Compound  Theory  Remark  Ec − EF at the interface [eV]
Cmmm Nb5B6(010) on Fm-3m Ba2MgWO6(111)  ML-r²SCAN+rVV10 with HSE06 band edges  this method failed a lab check  0.14
Im-3m W(110) on Fm-3m Rb2Te(110)  ML-r²SCAN+rVV10 with HSE06 band edges  this method failed a lab check  0.18
fcc Pb (110) contact to tetragonal SnO2 (101)  ML-r²SCAN+rVV10 with HSE06 band edges  this method failed a lab check  -0.10
cubic YZn (110) contact to tetragonal NiF2 (100)  ML-r²SCAN+rVV10 with HSE06 band edges  this method failed a lab check  2.28